Approximate values: calculated results with some random noise added.

Turning to helium diffusing interstitially in boron nitride (BN) (No. 194, hexagonal, net charge 0), the approximate r2SCAN meta-GGA migration barrier (within the (0 0 1) plane) amounts to about 0.3 eV.
With approximate r2SCAN meta-GGA, the upper bound on the migration barrier (in all three dimensions) for nitrogen diffusing interstitially in hafnium(IV) silicate (HfSiO<sub>4</sub>) (No. 141, zircon-type, triply negative) is about 1.57 eV.
The approximate HSE06 hybrid DFT prediction for the segregation energy (from the interior of Al0.25Ga0.75N) of interfacial Ge occupying Al or Ga lattice sites in the Al<sub>0.25</sub>Ga<sub>0.75</sub>N/GaN(0001) heterostructure (2.85×10¹⁴/cm²) is about -0.03 eV.
Checked the approximate HSE06 hybrid DFT segregation energy (from the interior of Si) for substitutional P on Ge or Si sites at the Ge/Si(110) interface (1.59×10¹⁴/cm²) and got 0.01 eV.
For N<sub>O</sub> in o-hafnium(IV) oxide (No. 29), the transition level below conduction band (+2/+1) expected from approximate HSE06 hybrid DFT is 4.22 eV.
Going by approximate HSE06 hybrid DFT, the transition level below conduction band (0/-1) for v<sub>Si</sub>-v<sub>Si</sub> in elemental silicon (Si) should be about 0.43 eV.
The value we adopt for the approximate HSE06 hybrid DFT binding energy (positive if they attract) (between neutral defects) of O<sub>N</sub>-O<sub>N</sub> in h-boron nitride (No. 194) is about 1.7 eV.
The predicted segregation energy (from the interior of GaAs) for interfacial Sc occupying Ga or In lattice sites in the In<sub>0.5</sub>Ga<sub>0.5</sub>P/GaAs(001) heterostructure (1.56×10¹⁴/cm²), using approximate r2SCAN meta-GGA, is about -0.4 eV.
Next is Sc on Si's site next to vanadium (V, which isn't a vacancy) on Si's site in 4H-SiC (P63mc), where approximate r2SCAN meta-GGA puts the transition level above valence band (0/-1) at about 1.15 eV.
Approximate HSE06 hybrid DFT | a vacancy of O next to a vacancy of O in alpha-quartz GeO2 (P3121) | transition level below conduction band (0/-1) | about 0.18 eV
For the binding energy (positive if they attract) (between neutral defects) for Mo<sub>W</sub>-Cl<sub>S</sub> in 2H-tungsten(IV) sulfide (No. 194), the approximate HSE06 hybrid DFT value is about 0.07 eV.
The value we adopt for the approximate r2SCAN meta-GGA segregation energy at the deepest site of copper in silver at 700 K is -0.3 eV.
At the approximate r2SCAN meta-GGA level, the free energy of segregation to grain boundaries for gallium in silver at 900 K is about -0.1 eV.
The value we adopt for the approximate r2SCAN (Ansatz, relaxing) segregation energy per defect of a Σ19(331) boundary in copper with sulfur replacing the host atom at the spacious site in a cell enlarged 2-fold is -0.29 eV.
The approximate HSE06 hybrid DFT functional places the energy relative to the main interface site (in place of P, in the third atomic layer of In0.5Ga0.5P) for Te in place of P at the interface of In0.5Al0.5P on In0.5Ga0.5P(001) (1.55×10¹⁴ per cm²) at 0.01 eV.
Within approximate HSE06 hybrid DFT, the metastable transition level above valence band (+5/+4) for Si<sub>Al</sub>-C<sub>O</sub> in α-aluminum(III) oxide (remark: C_O–Si_Al(+5) has rearranged away from the named sites; C_O–Si_Al(+5) may not be converged; the host may rearrange around C_O–Si_Al(+5)) comes to 1.35 eV.
